Estimates from a network trained on simulations for materials that may not exist.

We ran ML-r2SCAN+rVV10 on amorphous Zn52Sb32Ga16 oxide (remark: a learned potential made the glass) and found that its formation energy per atom (E_form) is -1.67 eV per atom. We ran ML-r2SCAN+rVV10 on a-Zn23Ge17Te15Se45 (at.%) (remark: a learned potential made the glass) and found that its formation energy per atom (E_form) is -0.32 eV per atom. When a-Ti62Ga7B31 (at.%) is calculated with ML-DFT (r2SCAN) (remark: a learned potential made the glass), the formation energy per atom (E_form) is -0.35 eV per atom. When a-(SiO2)0.795(Ta2O5)0.139(Al2O3)0.066 is calculated with ML-r2SCAN+rVV10 (remark: a learned potential made the glass), the formation energy per atom (E_form) is -2.97 eV per atom. We ran ML-r2SCAN+rVV10 on a-N49Si34C15H2 (ρ = 2.424 g/cm³) (remark: a learned potential made the glass) and found that its formation energy per atom (E_form) is -0.68 eV per atom. We ran ML-r2SCAN+rVV10 on amorphous Ge48Si16Te32Se4 (remark: a learned potential made the glass) and found that its formation energy per atom (E_form) is 0.09 eV per atom. We ran ML-r2SCAN+rVV10 on a-B0.78Hf0.22O0.425N0.79 (remark: a learned potential made the glass) and found that its formation energy per atom (E_form) is -1.66 eV per atom. We ran ML-r2SCAN+rVV10 on a-(Ta2O5)0.295(ZrO2)0.317(Al2O3)0.144(HfO2)0.245 (remark: a learned potential made the glass) and found that its formation energy per atom (E_form) is -3.31 eV per atom.